Approximate values: calculated results with some random noise added.

The approximate r²SCAN with HSE06 band edges data give the hole barrier for PdSi on Si(110), with segregated Ge (remark: this method failed its lab check) as about 0.26 eV.
The predicted hole barrier for TaV2 on In2AsP(110) (remark: this method failed its lab check), using approximate r²SCAN with HSE06 band edges, is 0.85 eV.
The short answer is that the approximate r²SCAN segregation energy (from the interior of Si) for Sn incorporated on Ge or Si sites at the boundary between the Si<sub>0.5</sub>Ge<sub>0.5</sub> layer and the underlying Si(001) (at a coverage of 1.69 × 10¹⁴ atoms cm⁻²) (remark: the alloy is an ordered stand-in) is 0.03 eV.
Checked the approximate r²SCAN top of the highest hop in which the guest moves for migration of the S<sub>Si</sub>–V<sub>Si</sub> pair in 3C-SiC (net charge 0, unpaired electrons: 2) and got about 0.74 eV.
Using approximate r²SCAN (VASP, relaxed, k points: 6, spin orbit: False), we find that the segregation energy from the bulk for sample 3 of the contact of amorphous Pt<sub>0.50</sub>Si<sub>0.50</sub> on silicon with Si replaced by As at plane 5, site 1 (4 Si neighbours) is about -0.56 eV.
[approximate r²SCAN] The segregation energy (from the interior of InP) for the Te-for-As or Te-for-P substitution at the heterointerface of In<sub>0.5</sub>Al<sub>0.5</sub>As on (001)-oriented InP (at a coverage of 1.43 × 10¹⁴ atoms cm⁻²) is 0.01 eV.
Modelling Se for Si in plane 1 (site 1, with 4 Si as neighbours) at a contact of amorphous Ti0.33Si0.67 on Si, sample 3 with approximate r²SCAN (VASP, relaxed), one finds that the segregation energy from the bulk is about -0.91 eV.
The approximate r²SCAN functional places the segregation energy (from the interior of In0.5Al0.5As) for Zn_Al, Zn_Ga or Zn_In at the In<sub>0.5</sub>Al<sub>0.5</sub>As/In<sub>0.5</sub>Ga<sub>0.5</sub>As(001) interface (at a coverage of 1.44 × 10¹⁴ atoms cm⁻²) at -0.13 eV.
For a system consisting of the complex formed by germanium incorporated on the aluminum sublattice and lanthanum incorporated on the aluminum sublattice in sapphire (Al<sub>2</sub>O<sub>3</sub>), the approximate HSE binding energy (positive if they attract) (Ge_Al(+1) + La_Al(0) → Ge_Al–La_Al(+1)) is about -0.1 eV.
The approximate HSE06 + spin-orbit coupling prediction for the electron barrier from the first layer into the second of GaAsSb (93.75% Sb)/AlGaSb (12.5% Al) on a (110) GaSb substrate is about 0.1 eV.
Question: For a Σ9(221) grain boundary in Ir with H in hole 1 and H in hole 2 and H in hole 3, what is the segregation energy per defect in approximate r²SCAN (VASP, on a learned potential's structure, mesh ang: 32)? Answer: -0.7 eV.
The approximate r²SCAN (VASP, relaxed) functional places the segregation energy from the bulk for sample 1 of the contact of amorphous Zr<sub>0.50</sub>Si<sub>0.50</sub> on silicon with Si replaced by As at plane 3, site 1 (4 Si neighbours) at -0.4 eV.
According to approximate HSE, the binding energy (positive if they attract) (between neutral defects) for the complex formed by carbon incorporated on the gallium sublattice and the hydrogen interstitial in hexagonal GaN equals 3.87 eV.
